Surrogate-model predictions for known or invented materials (not simulated directly).

[ML-r2SCAN with hybrid band edges] a-Al0.9Ti0.1O1.55/GaAs heterojunction (remark: a learned potential made the glass; this method failed a lab check): electron barrier height = 1.86 eV